Output of a DFT surrogate for real and hypothetical materials (not calculations).

formula	symmetry	theory	estimated energy band gap [eV]
HfZr3SbPt10	P4/nbm	ML-HSE06 hybrid DFT	0.00
Cd2Si3Se8	P-4	ML-DD-r2SCANH with spin-orbit coupling	3.28
Ca3FeV12S32	P-1	ML-HSE06 hybrid DFT	0.74
Al2(SeAs4)(SeAs3)2	C2/c	ML-GW (G₀W₀@r2SCAN)	1.63